Approximate values: calculated results with some random noise added.

For the metastable (5+/4+) defect level below the bottom of the conduction band of the F-N pair (F_O–N_O) in cassiterite (SnO2) (remark: F_O–N_O(+5) may not be converged; the host may rearrange around F_O–N_O(+5)), approximate hybrid DFT (HSE06) yields 1.60 eV.
We report the approximate hybrid DFT (HSE06) metastable (4+/3+) defect level below the bottom of the conduction band for the S-H pair (S_O–H_i) in monoclinic Ga2O3 as about 4.31 eV.
If you need the metastable (3+/2+) defect level below the bottom of the conduction band for the Cl-O pair (Cl_O–O_i) in monoclinic ZrO2 (P21/c, no. 14) (remark: Cl_O–O_i(+3) has rearranged away from the named sites), approximate hybrid DFT (HSE06) gives 3.64 eV.
Result for the Hf-vacancy pair (Hf_Ga–V_Ga) in monoclinic Ga2O3 (remark: Hf_Ga–v_Ga can rearrange into a lower defect), approximate hybrid DFT (HSE06) level, metastable (0/-) defect level below the bottom of the conduction band: 2.49 eV.
The approximate hybrid DFT (HSE06) value of the metastable (3+/2+) defect level below the bottom of the conduction band for the Hf-N pair (Hf_La–N_O) in hexagonal La2O3 (P-3m1, no. 164) is about 3.37 eV.
According to approximate hybrid DFT (HSE06), the metastable (3-/4-) defect level below the bottom of the conduction band for Ca on Hf's site next to Ca on Hf's site in monoclinic HfO2 (P21/c) equals about 3.39 eV.
The value we adopt for the approximate hybrid DFT (HSE06) metastable (+/0) defect level below the bottom of the conduction band of P on Si's site next to interstitial H in alpha-quartz SiO2 (P3221) is 5.32 eV.
The approximate hybrid DFT (HSE06) result for the metastable (-/2-) defect level below the bottom of the conduction band of the Al-F pair (Al_Si–F_i) in 4H-SiC (P63mc, no. 186) is about 1.9 eV.
Method: approximate hybrid DFT (HSE06); property: metastable (0/-) defect level below the bottom of the conduction band; structure: the vacancy-vacancy pair (V_Si–V_Si) in 3C-SiC (F-43m, no. 216) (remark: v_Si–v_Si(0) can rearrange into a lower defect); value: 0.68 eV.
Turning to the S-H pair (S_N–H_i) in BN (F-43m, no. 216), the approximate hybrid DFT (HSE06) metastable (+/0) defect level below the bottom of the conduction band amounts to 3.7 eV.
If you need the metastable (2+/+) defect level below the bottom of the conduction band for the As-Bi pair (As_Ge–Bi_Ge) in Ge-I, approximate hybrid DFT (HSE06) gives 0.56 eV.
Q: What is the approximate hybrid DFT (HSE06) metastable (0/-) defect level below the bottom of the conduction band for the vacancy-H pair (V_O–H_i) in cuprite (Cu2O)? A: about 0.41 eV.
In approximate hybrid DFT (HSE06), the metastable (2-/3-) defect level below the bottom of the conduction band associated with the vacancy-H pair (V_La–H_i) in hexagonal La2O3 (P-3m1, no. 164) is 0.34 eV.
Q: What is the approximate hybrid DFT (HSE06) metastable (-/2-) defect level below the bottom of the conduction band for O on P's site next to Zn on Ga's site in zinc-blende GaP (F-43m)? A: 0.21 eV.
According to approximate hybrid DFT (HSE06), the metastable (2+/+) defect level below the bottom of the conduction band for the Si-Si pair (Si_Al–Si_Al) in wurtzite AlN (P63mc, no. 186) equals about -0.1 eV.
Estimated metastable (0/-) defect level below the bottom of the conduction band for As on Te's site in zinc-blende CdTe (F-43m) (approximate hybrid DFT (HSE06)): 1.18 eV.
